Estimates from a network trained on simulations for real and hypothetical materials.

According to ML-r2SCAN+SOC, Mg7Nb15NO43 in Cmc21 has a conduction spin splitting of 0 meV.
At the ML-r2SCAN+SOC level, Ga8SbAs7 in F-43m shows a conduction spin splitting of 0 meV.
According to ML-r2SCAN+SOC, Ag2BiGeO5 in Pbca has a conduction spin splitting of 0 meV.
At the ML-r2SCAN+SOC level, Bi3AlSe6 in Cmc21 shows a conduction spin splitting of 150 meV.
According to ML-r2SCAN+SOC, InAsO3 in R-3 has a conduction spin splitting of 0 meV.
According to ML-r2SCAN+SOC, ordered Rb0.6Na0.4Br in P21/c has a conduction spin splitting of 0 meV.
According to ML-r2SCAN+SOC, C10H10ClNO4 in P21/m has a conduction spin splitting of 0 meV.
According to ML-r2SCAN+SOC, LiAlHfS4 in Imma has a conduction spin splitting of 0 meV.
According to ML-r2SCAN+SOC, KRb2Cd2Cl7 in I4/mmm has a conduction spin splitting of 0 meV.
According to ML-r2SCAN+SOC, Sn19K15FO2 in R3 has a conduction spin splitting of 1 meV.
According to ML-r2SCAN+SOC, Ra2LuTaO6 in Imm2 has a conduction spin splitting of 0 meV.
At the ML-r2SCAN+SOC level, La2(SO3)3 in C2 shows a conduction spin splitting of 1 meV.
At the ML-r2SCAN+SOC level, SnGeSe4 in P-42c shows a conduction spin splitting of 0 meV.
According to ML-r2SCAN+SOC, Na2H8U11W2O44 in P-1 has a conduction spin splitting of 0 meV.
According to ML-r2SCAN+SOC, Sr2Y2O5 in P-1 has a conduction spin splitting of 0 meV.
According to ML-r2SCAN+SOC, In3Cu3As2N4 in C2/c has a conduction spin splitting of 0 meV.